{"formula": "orthorhombic PtMgO2", "sg": "Amm2, No. 38", "xc": "ML-r2SCAN", "remark": "without LO-TO splitting", "maximum zone-center phonon frequency (no LO-TO splitting) [cm⁻¹]": 625}
{"formula": "La3Rh2As2O4", "sg": "I4/mmm", "xc": "ML-PBEsol+U", "remark": "without LO-TO splitting", "maximum zone-center phonon frequency (no LO-TO splitting) [cm⁻¹]": 500}
{"formula": "orthorhombic SrRa2F6", "sg": "Immm, No. 71", "xc": "ML-r2SCAN", "remark": "without LO-TO splitting", "maximum zone-center phonon frequency (no LO-TO splitting) [cm⁻¹]": 305}
{"formula": "orthorhombic InCr2Tl3O12", "sg": "P2_12_12, No. 18", "xc": "ML-HSE06", "remark": "without LO-TO splitting", "maximum zone-center phonon frequency (no LO-TO splitting) [cm⁻¹]": 955}
{"formula": "Ca8P6O19", "sg": "C2", "xc": "ML-r2SCAN+U", "remark": "without LO-TO splitting", "maximum zone-center phonon frequency (no LO-TO splitting) [cm⁻¹]": 1112}
{"formula": "tetragonal KMgF3 (potassium magnesium fluoride)", "sg": "P4/mbm, No. 127", "xc": "ML-r2SCAN", "remark": "without LO-TO splitting", "maximum zone-center phonon frequency (no LO-TO splitting) [cm⁻¹]": 495}
{"formula": "tetragonal Sn2Ca2Te3Se", "sg": "P4mm, No. 99", "xc": "ML-r2SCAN+rVV10", "remark": "without LO-TO splitting", "maximum zone-center phonon frequency (no LO-TO splitting) [cm⁻¹]": 191}
{"formula": "triclinic BiB7O12", "sg": "P1, No. 1", "xc": "ML-r2SCAN", "remark": "without LO-TO splitting", "maximum zone-center phonon frequency (no LO-TO splitting) [cm⁻¹]": 1600}